These calculated values have been blurred a little, so none is exact.

Approximate r2SCAN meta-GGA activation energy for diffusion for Al migration by the vacancy mechanism in Mo (Im-3m, bcc, on Mo's site, paired with a vacancy of Mo): 4.15 eV.
As for phosphorus hopping between interstitial positions in cubic Al5Y3O12 (No. 230, garnet, singly negative) (remark: In r2SCAN a form with the displaced host atom further from the guest, or the host further rearranged, lies up to 0.3 eV below the lowest compact form), the ΔEm for 3D migration with approximate r2SCAN meta-GGA comes out at 0.3 eV.
The conduction band offset ΔEc (positive if lower in the first layer) that approximate HSE06+SOC assigns to an AlGaP (Al fraction 0.875)/GaP heterostructure, strained to GaP (001) is 0.76 eV.
With the approximate r2SCAN meta-GGA functional, the pairing energy for N_O[0] + Sc_Mg[+] -> (N_O–Sc_Mg)[+] (energy cost of separating the pair) for N on O's site next to Sc on Mg's site in MgO (Fm-3m) works out to 0.18 eV.
The approximate r2SCAN meta-GGA functional places the upper limit on E_mig for 3D diffusion for diffusion of the Al_Ni-Vac_Ni complex in orthorhombic NiSi (No. 62, orthorhombic) at 2.70 eV.
With exchange and correlation described by approximate r²SCAN with HSE06 band edges, the ΦBp for InAs(100) with a Ca overlayer (remark: this method failed a lab check: a barrier's change between two contacts on one III–V crystal; this method failed a lab check: a barrier's change between two nitrides or other such compounds on Si or Ge) is about 1.35 eV.
For a system consisting of the aluminum-hafnium pair (AlY–HfY) in cubic Y2O3 (No. 206), the approximate r2SCAN meta-GGA (2+/+) level relative to the valence band maximum is 0.4 eV.
Our approximate HSE06 hybrid DFT estimate of the (2−/5−) level relative to the valence band maximum for the tungsten-oxygen pair (W_Hf–O_i) in monoclinic ordered Hf0.5Zr0.5O2 (No. 7, ordered mixed crystal) (remark: W_Hf–O_i(-5) may not be converged; some electrons of W_Hf–O_i(-5) may be the host's own) is about 5.0 eV.
The entry for the vacancy-hydrogen pair (Vac_Al–H_i) in rhombohedral perovskite AlLaO3 (remark: the host may rearrange around v_Al–H_i(+2); the host may rearrange around v_Al–H_i(+1)) records the approximate HSE06 hybrid DFT (2+/+) level relative to the valence band maximum as 0.74 eV.
